Estimates, from a fitted model

Columns: ML-estimated bulk modulus [GPa]; ML-estimated Young's modulus E [gigapascals]; ML-estimated formation enthalpy [eV/atom]
Ti$_{2}$Pt intermetallic, 190 198 -0.71
strontium lanthanum niobium oxide (Sr$_{2}$LaNbO$_{6}$), 130 150 -3.34
Sb$_{6}$Se, 41 53 -0.07
iridium fluoride (IrF$_{2}$), 130 85 -1.27
Mn$_{8}$I$_{3}$O$_{10}$, 77 76 -1.64
cubic Sc$_{2.98}$O$_{3.84}$S$_{0.16}$ (#227), 170 215 -3.80
TiV$_{2}$Sn intermetallic, 140 153 -0.28
orthorhombic praseodymium rhenium boride (PrReB$_{4}$) (#65), 220 379 -0.55
monoclinic BaZnSi$_{2}$O$_{6}$ (#15), 75 106 -3.01
YPd intermetallic, 90 85 -0.86
Ba$_{0.42}$Ni$_{4}$Sb$_{2.69}$Sn$_{9.31}$, 90 107 -0.26
Mg3TeO5, 100 144 -2.45
NH$_{4}$P$_{4}$S$_{0.1}$O$_{5.9}$I, 17 25.2 -1.30
cubic MnAgF3 (Pm-3m, #221), 76 60 -2.22
Ta3Cd3C, 150 190 -0.17
ruthenium hydride (RuH), 260 292 0.05
manganese nickel tin germanide (MnNi$_{2}$SnGe$_{2}$), 120 151 -0.25
potassium magnesium sulfide (K$_{2}$Mg$_{2}$S$_{3}$), 34 43.5 -1.60
Sr3La2(SiO4)3, 110 140 -3.53
Cs4WBr6Cl2, 12 15.0 -1.66
copper indium fluoride (Cu$_{3}$InF$_{6}$), 52 41.5 -1.85
monoclinic Co(ClO$_{3}$)$_{2}$ (#4), 23 34.5 -0.33
CaCd, 35 49.6 -0.35
ZrMoCo intermetallic, 180 157 -0.22